However they are worded, all statements below give machine-learned estimates of the named method's results, not calculations or measurements. Some random noise has been added.

Our estimated hybrid DFT (HSE06) estimate of the complex binding energy (neutral defects, > 0 is attractive) for a Pd dopant on a Ge site next to Fe in an interstitial position in zincblende SiGe (F-43m, #216, compositionally ordered alloy) is 1.9 eV.
The interstitial trapping energy for the vacancy-centred C3V cluster in diamond-cubic germanium after capturing one chromium atom in an interstitial position (remark: all defects neutral), according to estimated hybrid DFT (HSE06), is about 4.4 eV.
For an iron–sodium defect pair (Fe_Si–Na_i) in diamond cubic Si, the binding energy of the complex for neutral defects (isolated defects minus complex) at the estimated hybrid DFT (HSE06) level of theory is about 1.4 eV.
The value we adopt for the estimated hybrid DFT (HSE06) pair binding energy (neutral pair from neutral constituents, positive means attraction) of the manganese–hydrogen complex (Mn_Ge–H_i) in Ge is 2.07 eV.
As for the (Ni_Ge + Mn_i) complex in zinc-blende SiGe (F-43m, #216, ordered arrangement of the alloy atoms), the complex binding energy (neutral pair from neutral constituents, isolated defects minus complex) with estimated hybrid DFT (HSE06) comes out at 1.8 eV.
Here the attachment energy (one extra neutral interstitial joining a neutral cluster, positive if bound) for a single boron interstitial held at a complex of one vacancy and three P on adjoining lattice sites in diamond cubic Si (Fd3̄m) is given by estimated hybrid DFT (HSE06) as 5.0 eV.
In the estimated hybrid DFT (HSE06) description of a complex of one vacancy and one As and one Ge on adjoining lattice sites in diamond cubic Si (Fd-3m), the total association energy (energy released when the vacancy and all dopants come together, all species neutral) is 1.9 eV.
Result for Ga on Si's site next to Ti on Si's site in diamond cubic Si (Fd-3m), estimated hybrid DFT (HSE06) level, binding energy of the complex (energy cost of separating the pair) for neutral defects: 0.3 eV.
For a vacancy whose nearest neighbours include four Zn in elemental silicon (Si) with interstitial chromium attached, the estimated hybrid DFT (HSE06) interstitial trapping energy (energy before capture minus energy after, neutral charge states throughout) is 1.9 eV.
Entry for Re replacing Ge complexed with Zr replacing Ge (Re_Ge–Zr_Ge) in zinc-blende SiGe (an ordered alloy): estimated hybrid DFT (HSE06) binding energy Eb (positive = bound) for neutral defects = 0.8 eV.
Estimated trapping energy (energy released when the neutral cluster binds one more neutral interstitial) for the zinc interstitial added to a vacancy with four C on neighbouring lattice sites in Ge (estimated hybrid DFT (HSE06)): 4.27 eV.
Going by estimated hybrid DFT (HSE06), the binding energy (positive if they attract) (between neutral defects) for Bi on Ge's site next to interstitial Ni in diamond-cubic Ge (Fd-3m) should be 0.4 eV.
Going by estimated hybrid DFT (HSE06), the capture energy (drop in energy on adding one neutral interstitial to the neutral cluster) for the complex formed when one aluminum atom in an interstitial position joins a single Mg4V defect in Si-I should be 4.04 eV.
